Approximate values: calculated results with some random noise added.

Result for a bilayer with InSe on top of PbI2, approximate r2SCAN+rVV10 with HSE06 band edges level, ΔEc (InSe relative to PbI2): about 0.27 eV.
The short answer is that the approximate HSE metastable (-3/-4) charge transition level below the CBM for the vacancy-Ti pair (VZr–TiZr) in monoclinic zirconium dioxide (P2_1/c) (remark: Ti_Zr–v_Zr can rearrange into a lower defect) is 3.9 eV.
Approximate HSE06 + spin-orbit coupling puts the ΔEc (Cd0.5625Mg0.4375S relative to CdS0.9375Se0.0625) for the CdS1−xSex (x = 0.0625)/CdxMg1−xS (x = 0.5625) interface grown on CdS0.9375Se0.0625(001) at 0.19 eV.
The entry for Mg_Ge or Mg_Si at the Si0.5Ge0.5/Si(111) interface (sheet concentration of 1.95×10¹⁴ atoms/cm²) (remark: the alloy is an ordered stand-in) records the approximate HSE energy of segregation from the silicon interior to the interface as -0.56 eV.
Estimated binding energy of the complex (V_B′ + H_i^• -> (V_B–H_i)^×, isolated defects minus complex) for the H-vacancy pair (H_i–V_B) in hexagonal boron nitride (remark: v_B can rearrange into a lower defect) (approximate HSE): 3.34 eV.
This section concerns polar orthorhombic ZrO2 (100) on a GeSb2Te4 (0001) substrate, whose ΔEc (ZrO2 relative to GeSb2Te4) in approximate r2SCAN+rVV10 with HSE06 band edges is about 1.30 eV.
For Al_Ge at the GaAs/Ge(110) heterointerface (sheet concentration of 1.46×10¹⁴ atoms/cm²), the ΔE vs. main interface site (substitutional, Ge atomic layer 4) expected from approximate r²SCAN is 0.2 eV.
The approximate HSE functional places the (+1/-1) charge transition level above the VBM for As on Te's site next to a vacancy of Te in zinc-blende CdTe (F-43m) (remark: the host may rearrange around As_Te–v_Te(-1)) at about 1.6 eV.
[approximate HSE] The energy at the top of the highest solute-atom jump for diffusion of Ga-site Si via Ga vacancies in gallium(III) oxide (C2/m, β-phase, 2- charge state) (remark: r2SCAN's barrier changed by +0.40 eV from the smaller supercell to the larger, so it may not be converged in the cell's size) is 3.2 eV.
Approximate r²SCAN interstitial site energy in the bulk-like region of Si, referenced to the main interfacial site for interstitial copper at the interface of silicon grown on (001)-oriented Si0.75Ge0.25 (sheet concentration of 1.66×10¹⁴ atoms/cm²) (remark: the alloy is an ordered stand-in): 0.03 eV.
We report the approximate HSE binding energy of the complex (neutral pair from neutral constituents, isolated defects minus complex) for Y on Zr's site next to Y on Zr's site in HfZrO4 (Pc, an ordered alloy) as 0.78 eV.
With the approximate HSE functional, the binding energy of the complex (neutral pair from neutral constituents, isolated defects minus complex) for the Y-N pair (YZr–NO) in m-zirconium dioxide works out to 1.7 eV.
The energy of segregation from the germanium interior to the interface for Al in place of Ge or Si at the interface of Ge on Si(110) (0.8×10¹⁴ per cm²), according to approximate r²SCAN, is 0.02 eV.
In the case of the CdS1−xTex (x = 0.9375)/HgxCd1−xTe (x = 0.375) interface grown on CdTe(110), the ΔEc (Hg0.375Cd0.625Te relative to CdS0.0625Te0.9375) from approximate HSE06 + spin-orbit coupling is about -0.41 eV.
Property: (0/-1) charge transition level below the CBM; system: the vacancy-C pair (VN–CGa) in wurtzite gallium(III) nitride (P6_3mc) (remark: C_Ga–v_N can rearrange into a lower defect; at or just beyond a band edge in HSE06); approximate HSE value: 0.14 eV.
